Estimates for ideal, clean interfaces

Crystal & Functional & Remark & Work of separation [J/m²] \\
\hline
rhombohedral CaSnF$_6$(01$\bar{1}$2) on an orthorhombic CaSnO$_3$(001) substrate & ML-estimated r²SCAN+rVV10 & - & 1.26 \\
Pm-3m ZrRh3(110) on Im-3m Nb(110) & ML-estimated r²SCAN+rVV10 & - & 5.07 \\
Pnma K2SO4(100) on Fm-3m BaF2(111) & ML-estimated r²SCAN+rVV10 & - & 0.27 \\
hexagonal NbAu$_2$(10$\bar{1}$0) on a face-centered cubic Rh(111) substrate & ML-estimated r²SCAN+rVV10 & - & 5.45 \\
orthorhombic Y$_4$C$_5$(110) on an orthorhombic Al$_2$TiO$_5$(011) substrate & ML-estimated r²SCAN+rVV10 & this method failed a lab check: work of separation & 1.15 \\
P6/mmm NbB2(0001) on Pm-3m NiAl(110) & ML-estimated r²SCAN+rVV10 & - & 4.39 \\
orthorhombic NiGe(001) on a cubic InSb(100) substrate & ML-estimated r²SCAN+rVV10 & this method failed a lab check: work of separation & 1.2 \\
face-centered cubic Pt(100) on a hexagonal CuScO$_2$(11$\bar{2}$0) substrate & ML-estimated r²SCAN+rVV10 & this method failed a lab check: work of separation & 1.71 \\
cubic Fe$_3$O$_4$(111) on a cubic Si(111) substrate & ML-estimated r²SCAN+rVV10 & this method failed a lab check: work of separation & 2.45 \\
rock salt-structured NbC(110)/Na(110) interface & ML-estimated r²SCAN+rVV10 & this method has passed no lab check, and failed one on pairs that react & 1.66 \\
hexagonal Ti(10$\bar{1}$0) on a monoclinic Hf$_2$Te(001) substrate & ML-estimated r²SCAN+rVV10 & - & 2.55 \\
B2 PrCd(110) on a cubic NaF(100) substrate & ML-estimated r²SCAN+rVV10 & this method failed a lab check: work of separation & 0.43 \\
Pmmn RuB2(110) on P-3m1 TiTe2(0001) & ML-estimated r²SCAN+rVV10 & - & 0.83 \\
Fm-3m NdS(100) on Pm-3m KMgF3(110) & ML-estimated r²SCAN+rVV10 & this method failed a lab check: work of separation & 0.85 \\
orthorhombic Ir$_2$Si(010) on a cubic LuMg(100) substrate & ML-estimated r²SCAN+rVV10 & - & 4.39 \\
monoclinic Ir$_4$Si$_5$(001) on a chalcopyrite MgGeAs$_2$(001) substrate & ML-estimated r²SCAN+rVV10 & this method failed a lab check: work of separation & 2.01 \\
trigonal Er$_2$O$_2$Se(01$\bar{1}$1) on a tetragonal AgLaOS(001) substrate & ML-estimated r²SCAN+rVV10 & - & 0.81 \\
cubic HfRu(100) on a cubic ZnS(110) substrate & ML-estimated r²SCAN+rVV10 & this method failed a lab check: work of separation & 2.27 \\
3C-Ag(111) on a tetragonal NaMgAs(101) substrate & ML-estimated r²SCAN+rVV10 & this method failed a lab check: work of separation & 0.87 \\
orthorhombic YGe(010) on an orthorhombic SrZrO$_3$(010) substrate & ML-estimated r²SCAN+rVV10 & this method failed a lab check: work of separation & 2.41 \\
bct In(101) on a cubic CoSi(100) substrate & ML-estimated r²SCAN+rVV10 & - & 1.91 \\
P63/mmc Hf2S(0001) on F-43m ZnSe(100) & ML-estimated r²SCAN+rVV10 & this method failed a lab check: work of separation & 2.42 \\
cubic RuAl(110) on a hexagonal Ti$_2$GaC(0001) substrate & ML-estimated r²SCAN+rVV10 & - & 5.11 \\
L12 PaIr$_3$(100) on a tetragonal ZnSiAs$_2$(110) substrate & ML-estimated r²SCAN+rVV10 & this method failed a lab check: work of separation & 3.41 \\